Estimated by a model fitted to DFT

When the nearest-neighbour configuration of an interstitial C atom and the O_i defect in α-Al2O3 is calculated with estimated HSE06 (remark: shallow levels aren't counted), the (0/-1) level measured from the valence band maximum is 4.56 eV.
When a complex of an As_O substitution and Na replacing a Sn atom in cassiterite (SnO2) is calculated with estimated HSE06 (remark: shallow levels aren't counted), the +5/+4 charge-state transition energy above the VBM is 0.54 eV.